Machine-learning estimates, not calculations

[ML-HSE06] Hf0.5Zr0.5O2 in hafnia's polar orthorhombic form, with Hf and Zr in alternate (001) planes, missing O atom paired with an extra, interstitial K atom (remark: shallow levels aren't counted): transition level below conduction band (-1/-2) = 0.1 eV
[ML-estimated HSE06] SiGe, ordered as zinc blende (the real alloy is random), Al_Si-V_Si pair (remark: shallow levels aren't counted): -1/-2 transition level relative to the CBM (downward) = 0.42 eV
[surrogate HSE06] β-Si3N4, Mg on the Si site beside C replacing a N atom (remark: shallow levels aren't counted): -1/-2 level below the conduction band minimum = 3.07 eV
[estimated HSE06] B4 ZnO, potassium at a zinc site paired with a S_O substitution (remark: shallow levels aren't counted): distance of the +3/+1 level below the conduction band = 1.7 eV
[ML-HSE06] wurtzite GaN, Te_N substitution paired with a Zn atom occupying a Ga site (remark: shallow levels aren't counted): CBM-referenced depth of ε(+2/+1) = 2.88 eV
[ML-HSE06] diamond cubic Si, first-neighbour pair formed by the C interstitial and the O_Si substitutional defect (remark: shallow levels aren't counted): distance of the +1/0 level below the conduction band = 0.88 eV
[estimated HSE06] corundum (Al2O3), Li substituting for Al next to Re on the Al site (remark: shallow levels aren't counted): distance of the 0/-1 level below the conduction band = 4.27 eV
[estimated HSE06] periclase (MgO), Mg on the O sublattice adjacent to a single B atom replacing Mg (remark: shallow levels aren't counted): +2/+1 transition level relative to the CBM (downward) = 3.07 eV